Properties predicted by machine learning for materials that may not exist (not simulated directly).

| Formula | Functional | Schottky barrier height for electrons [eV] |
|---|---|---|
| LiF (110)–Cu (111) interface | ML-r2SCAN+rVV10 with HSE06 band edges | 6.15 |
| α-silicon nitride-structured Si3N4 (10−10)–Pd (001) interface | ML-r2SCAN+rVV10 with HSE06 band edges | 4.38 |